Surrogate-model predictions

{"formula": "I4/mcm Mo2B(101) on Fm-3m MnS(100)", "xc": "ML-r²SCAN+rVV10", "remark": "this method failed a lab check: work of separation", "W_sep [J m⁻²]": 2.24}
{"formula": "Sr3Sn2O7(100) deposited on LiZnP(110)", "xc": "ML-r²SCAN+rVV10", "W_sep [J m⁻²]": 0.78}